Properties predicted by machine learning for known or invented materials (not simulated directly):

Al₂O₃-ZnO glass (molar ratio 33.3:66.7) by ML-r2SCAN with HSE06's shift (remark: a learned potential made the glass; this method failed a lab check) → predicted Tauc-plot optical bandgap 3.53 eV
amorphous La72Si19Al9 oxide by ML-r2SCAN with HSE06's shift (remark: a learned potential made the glass; this method failed a lab check) → predicted Tauc-plot optical bandgap 5.45 eV
TiO₂-GeO₂-La₂O₃ glass (molar ratio 49.2:39.1:11.7) by ML-r2SCAN with HSE06's shift (remark: a learned potential made the glass; this method failed a lab check) → predicted Tauc-plot optical bandgap 4.42 eV
La₀.₅₉Si₀.₄₁O₀.₈₅N₀.₅₇ glass by ML-r2SCAN with HSE06's shift (remark: a learned potential made the glass; this method failed a lab check) → predicted Tauc-plot optical bandgap 3.74 eV
La₀.₈₅Al₀.₁₅O₀.₅N₀.₆₇ glass by ML-r2SCAN with HSE06's shift (remark: a learned potential made the glass; this method failed a lab check) → predicted Tauc-plot optical bandgap 2.69 eV
amorphous Si56As18Te26 by ML-r2SCAN with HSE06's shift (remark: a learned potential made the glass; this method failed a lab check) → predicted Tauc-plot optical bandgap 1.06 eV
Ta₄₃Se₂₇S₁₇Ga₁₃ glass by ML-r2SCAN with HSE06's shift (remark: a learned potential made the glass; this method failed a lab check) → predicted Tauc-plot optical bandgap 2.24 eV
Al₂O₃-Nb₂O₅-MgO glass (molar ratio 53.4:19:27.6) by ML-r2SCAN with HSE06's shift (remark: a learned potential made the glass; this method failed a lab check) → predicted Tauc-plot optical bandgap 4.53 eV
Se₃₈Ge₃₄Te₂₈ glass by ML-r2SCAN with HSE06's shift (remark: a learned potential made the glass; this method failed a lab check) → predicted Tauc-plot optical bandgap 0.89 eV
Al₂O₃-BaO-Y₂O₃-B₂O₃ glass (molar ratio 40.2:36.1:13.9:9.8) by ML-r2SCAN with HSE06's shift (remark: a learned potential made the glass; this method failed a lab check) → predicted Tauc-plot optical bandgap 5.62 eV
amorphous Hf88Zn7Si5 oxide by ML-r2SCAN with HSE06's shift (remark: a learned potential made the glass; this method failed a lab check) → predicted Tauc-plot optical bandgap 5.46 eV
amorphous Fe72Si28 oxynitride with 43% N by ML-r2SCAN with HSE06's shift (remark: a learned potential made the glass; this method failed a lab check) → predicted Tauc-plot optical bandgap 3.33 eV
amorphous Ti45Hf41Zr14 oxynitride with 31% N by ML-r2SCAN with HSE06's shift (remark: a learned potential made the glass; this method failed a lab check) → predicted Tauc-plot optical bandgap 3.23 eV
Te₆₀As₂₃Bi₁₇ glass by ML-r2SCAN with HSE06's shift (remark: a learned potential made the glass; this method failed a lab check) → predicted Tauc-plot optical bandgap 0.73 eV
La₂O₃-HfO₂-Al₂O₃ glass (molar ratio 39.1:43.8:17.2) by ML-r2SCAN with HSE06's shift (remark: a learned potential made the glass; this method failed a lab check) → predicted Tauc-plot optical bandgap 5.51 eV
Si₀.₇₇Y₀.₁₄Ca₀.₀₉O₀.₈₆N₀.₆₅ glass by ML-r2SCAN with HSE06's shift (remark: a learned potential made the glass; this method failed a lab check) → predicted Tauc-plot optical bandgap 4.91 eV
La₂O₃-HfO₂-ZrO₂-Nb₂O₅ glass (molar ratio 21.2:39.7:32.1:7.1) by ML-r2SCAN with HSE06's shift (remark: a learned potential made the glass; this method failed a lab check) → predicted Tauc-plot optical bandgap 4.74 eV
amorphous Sn51Si43Al6 oxide by ML-r2SCAN with HSE06's shift (remark: a learned potential made the glass; this method failed a lab check) → predicted Tauc-plot optical bandgap 3.41 eV
Se₅₇Si₃₄Te₉ glass by ML-r2SCAN with HSE06's shift (remark: a learned potential made the glass; this method failed a lab check) → predicted Tauc-plot optical bandgap 2.24 eV
amorphous W83Ta14Ba3 oxide by ML-r2SCAN with HSE06's shift (remark: a learned potential made the glass; this method failed a lab check) → predicted Tauc-plot optical bandgap 4.00 eV
Ge₄₁Se₂₈As₁₆Te₁₅ glass by ML-r2SCAN with HSE06's shift (remark: a learned potential made the glass; this method failed a lab check) → predicted Tauc-plot optical bandgap 0.66 eV
SiO₂-doped HfO₂ glass (20 mol% SiO₂) by ML-r2SCAN with HSE06's shift (remark: a learned potential made the glass; this method failed a lab check) → predicted Tauc-plot optical bandgap 5.65 eV
ZrO₂-Al₂O₃-Li₂O-Y₂O₃ glass (molar ratio 57.1:19.3:19.3:4.3) by ML-r2SCAN with HSE06's shift (remark: a learned potential made the glass; this method failed a lab check) → predicted Tauc-plot optical bandgap 5.42 eV
Te₅₇Ge₃₅Si₈ glass by ML-r2SCAN with HSE06's shift (remark: a learned potential made the glass; this method failed a lab check) → predicted Tauc-plot optical bandgap 0.53 eV
Si₅₉Te₂₁Ag₁₁Ge₉ glass by ML-r2SCAN with HSE06's shift (remark: a learned potential made the glass; this method failed a lab check) → predicted Tauc-plot optical bandgap 0.57 eV
Bi₀.₈₄Hf₀.₁₆O₀.₄₂N₀.₇₈ glass by ML-r2SCAN with HSE06's shift (remark: a learned potential made the glass; this method failed a lab check) → predicted Tauc-plot optical bandgap 1.92 eV
Al₂O₃-Y₂O₃-SiO₂ glass (molar ratio 68.2:18.7:13.1) by ML-r2SCAN with HSE06's shift (remark: a learned potential made the glass; this method failed a lab check) → predicted Tauc-plot optical bandgap 5.92 eV
Si₄₀Te₃₇Se₁₃Ag₁₀ glass by ML-r2SCAN with HSE06's shift (remark: a learned potential made the glass; this method failed a lab check) → predicted Tauc-plot optical bandgap 0.88 eV
Al₀.₄₁Si₀.₃₂Ba₀.₂₇O₀.₂₅N₀.₈₅ glass by ML-r2SCAN with HSE06's shift (remark: a learned potential made the glass; this method failed a lab check) → predicted Tauc-plot optical bandgap 3.58 eV
Te₇₄Se₁₈As₈ glass by ML-r2SCAN with HSE06's shift (remark: a learned potential made the glass; this method failed a lab check) → predicted Tauc-plot optical bandgap 0.58 eV
Al₂O₃-SnO₂-SiO₂-P₂O₅ glass (molar ratio 24.5:37.1:30.5:7.9) by ML-r2SCAN with HSE06's shift (remark: a learned potential made the glass; this method failed a lab check) → predicted Tauc-plot optical bandgap 4.07 eV
La₀.₄₈Si₀.₃B₀.₂₂O₁.₄₄N₀.₁₄ glass by ML-r2SCAN with HSE06's shift (remark: a learned potential made the glass; this method failed a lab check) → predicted Tauc-plot optical bandgap 5.23 eV